Surrogate-model predictions for materials that may not exist

Calculations on melt-quenched amorphous TaGaSrO<sub>x</sub>N<sub>y</sub> (Ta:Ga:Sr = 71:19:10, O:N = 77:23) with ML-r²SCAN+rVV10 (remark: a learned potential made the glass) yield a Young modulus of 105 GPa. Calculations on melt-quenched amorphous Si–N (73 at.% Si and 27 at.% N, 2.712 g/cm3) with ML-r²SCAN+rVV10 (remark: a learned potential made the glass) yield a Young modulus of 163 GPa. Calculations on amorphous Sn65S21Ta14 oxide with ML-r²SCAN+rVV10 (remark: a learned potential made the glass) yield a Young modulus of 91 GPa. With ML-r²SCAN+rVV10, we obtain for melt-quenched amorphous ScHfO<sub>x</sub>N<sub>y</sub> (Sc:Hf = 84:16, O:N = 85:15) (remark: a learned potential made the glass) a Young modulus of 145 GPa.